# Learned estimates of DFT results for possibly hypothetical materials (not calculations)

[ML-r2SCAN+rVV10] bilayer AlTe2Ge (remark: this method failed a lab check): W_sep = 0.27 J/m2
[ML-r2SCAN+rVV10] bilayer AlGeTe (remark: this method failed a lab check): W_sep = 0.24 J/m2
[ML-r2SCAN+rVV10] bilayer CrBrTe3 (remark: this method failed a lab check): W_sep = 0.29 J/m2
[ML-r2SCAN+rVV10] bilayer TaCoSe4 (remark: this method failed a lab check): W_sep = 0.34 J/m2
[ML-r2SCAN+rVV10] bilayer GeBiSe (remark: this method failed a lab check): W_sep = 0.32 J/m2
[ML-r2SCAN+rVV10] bilayer TaNiTe2 (remark: this method failed a lab check): W_sep = 0.37 J/m2
[ML-r2SCAN+rVV10] bilayer Mn3S4 (remark: this method failed a lab check): W_sep = 0.43 J/m2
[ML-r2SCAN+rVV10] bilayer NbS2Br2 (remark: this method failed a lab check): W_sep = 0.22 J/m2
[ML-r2SCAN+rVV10] bilayer ZrOCl2 (remark: this method failed a lab check): W_sep = 0.20 J/m2
[ML-r2SCAN+rVV10] bilayer NbClTe5 (remark: this method failed a lab check): W_sep = 0.31 J/m2
[ML-r2SCAN+rVV10] bilayer PbBi2Se4 (remark: this method failed a lab check): W_sep = 0.29 J/m2
[ML-r2SCAN+rVV10] bilayer Fe3Se4 (remark: this method failed a lab check): W_sep = 0.38 J/m2